Surrogate-model predictions

{"compound": "tetragonal Fe2B(001)/β-Mn-type Mo3Al2C(100) stack", "method": "ML-estimated r²SCAN+rVV10", "separation work [J/m2]": 4.5}
{"compound": "cubic Fe3O4(100)/sulvanite-type Cu3TaTe4(100) stack", "method": "ML-estimated r²SCAN+rVV10", "remark": "this method failed a lab check: work of separation", "separation work [J/m2]": 0.83}
{"compound": "TiAl(101) on ScN(001) (rock salt structure)", "method": "ML-estimated r²SCAN+rVV10", "remark": "this method failed its lab check", "ideal work of separation (W_sep) [J/m2]": 1.44}
{"compound": "P63/mmc Zr(10-10) on Pm-3m TiIr3(100)", "method": "ML-estimated r²SCAN+rVV10", "separation work [J/m2]": 5.95}